# Learned estimates of DFT results for materials that may not exist

ML-HSE06 run on BaBr₂·H₂O in Pnma finished: electronic contribution to the dielectric constant = 3.09
ML-HSE06 run on Rb5MnCuTeO9 in P1 finished: electronic contribution to the dielectric constant = 3.05
ML-r²SCAN run on Ag₂HfTeS₆ in R3 finished: electronic contribution to the dielectric constant from r2SCAN = 10.5
ML-HSE06 run on AlVSiBO₆ in Imm2 finished: electronic contribution to the dielectric constant = 3.16
ML-r²SCAN run on Zr13Cu4Sn3O34 in C2/c finished: electronic contribution to the dielectric constant = 5.18
ML-r²SCAN run on LiSiBO4 in P-1 finished: electronic contribution to the dielectric constant from r2SCAN = 2.64
ML-HSE06 run on InRe(PI₄)₂ in C2/m finished: electronic contribution to the dielectric constant = 6.28
ML-r²SCAN run on MgGa₂SnN₄ in Pmn2₁ finished: electronic contribution to the dielectric constant from r2SCAN = 5.56
ML-r²SCAN+U and HSE06 run on Pt(GaF₄)₂ in C2/c finished: electronic contribution to the dielectric constant = 2.34
ML-HSE06 run on Rb₂Cr₂O₇ in C2/c finished: electronic contribution to the dielectric constant = 2.66
ML-r²SCAN run on YMgFe₂O₆ in P1 finished: electronic contribution to the dielectric constant from r2SCAN = 8.2
ML-HSE06 run on Ba₆La₂In₄O₁₅ in Cc finished: electronic contribution to the dielectric constant = 3.90
ML-HSE06 run on NaSnI₃ in Pnma finished: electronic contribution to the dielectric constant = 5.19
ML-r²SCAN+rVV10 and HSE06 run on CdAlAsSe in Pmm2 finished: electronic contribution to the dielectric constant = 7.23
ML-HSE06, on the structure from r²SCAN run on Na4Ca2Zr7O18 in P-3 finished: high-frequency dielectric constant (HSE06) = 3.51
ML-HSE06 run on Ca₁₁Al₆CO₂₂ in P-1 finished: electronic contribution to the dielectric constant = 2.99
ML-r²SCAN run on Y₂ScAg₃Te₂O₄ in P3 finished: electronic contribution to the dielectric constant from r2SCAN = 7.65
ML-r²SCAN run on SrRhF₅ in C2/c finished: electronic contribution to the dielectric constant from r2SCAN = 2.70
ML-r²SCAN run on CdTeS₃ in P6₃ finished: electronic contribution to the dielectric constant = 7.03
ML-r²SCAN run on Al₆Zn₂CdSe₁₂ in P1 finished: electronic contribution to the dielectric constant from r2SCAN = 5.58
ML-HSE06 run on Pb₂TeO₅ in C2/c finished: electronic contribution to the dielectric constant = 4.89
ML-HSE06 run on P₃N₂O₁₀ in P-1 finished: electronic contribution to the dielectric constant = 2.47
ML-r²SCAN run on KRb₃AgCl₅ in Pccm finished: electronic contribution to the dielectric constant from r2SCAN = 2.48
ML-r²SCAN run on Zn₂SiO₄ in I-42m finished: electronic contribution to the dielectric constant = 3.05